Estimates from a network trained on simulations for known or invented materials

- amorphous Ag–As–Se (6 at.% Ag, 5 at.% As and 89 at.% Se): ML-r²SCAN with HSE06's shift (remark: a learned potential made the glass; this method failed a lab check) estimated Tauc gap 1.11 eV
- amorphous Ge–As–Te (33 at.% Ge, 3 at.% As and 64 at.% Te): ML-r²SCAN with HSE06's shift (remark: a learned potential made the glass; this method failed a lab check) estimated Tauc gap 0.47 eV
- amorphous Ge27In11Y24Se38: ML-r²SCAN with HSE06's shift (remark: a learned potential made the glass; this method failed a lab check) estimated Tauc gap 1.34 eV
- amorphous Ta48Ni31Hf21 oxide: ML-r²SCAN with HSE06's shift (remark: a learned potential made the glass; this method failed a lab check) estimated Tauc gap 4.65 eV
- amorphous NbZrLaOx (Nb:Zr:La = 79:11:10): ML-r²SCAN with HSE06's shift (remark: a learned potential made the glass; this method failed a lab check) estimated Tauc gap 4.24 eV
- amorphous Ti oxynitride with 46% N: ML-r²SCAN with HSE06's shift (remark: a learned potential made the glass; this method failed a lab check) estimated Tauc gap 2.90 eV
- amorphous Ga–Si–Sb–Se (9 at.% Ga, 24 at.% Si, 30 at.% Sb and 37 at.% Se): ML-r²SCAN with HSE06's shift (remark: a learned potential made the glass; this method failed a lab check) estimated Tauc gap 0.84 eV
- amorphous Si54Al35B11 oxynitride with 10% N: ML-r²SCAN with HSE06's shift (remark: a learned potential made the glass; this method failed a lab check) estimated Tauc gap 6.17 eV
- amorphous Si55Ti25B20 oxynitride with 80% N: ML-r²SCAN with HSE06's shift (remark: a learned potential made the glass; this method failed a lab check) estimated Tauc gap 3.25 eV
- amorphous Co70Hf30 oxide: ML-r²SCAN with HSE06's shift (remark: a learned potential made the glass; this method failed a lab check) estimated Tauc gap 3.95 eV
- amorphous arsenic-selenium-sulfur (50 at.% As, 25 at.% Se and 25 at.% S): ML-r²SCAN with HSE06's shift (remark: a learned potential made the glass; this method failed a lab check) estimated Tauc gap 1.61 eV
- amorphous Fe47Al41Ca12 oxynitride with 40% N: ML-r²SCAN with HSE06's shift (remark: a learned potential made the glass; this method failed a lab check) estimated Tauc gap 3.49 eV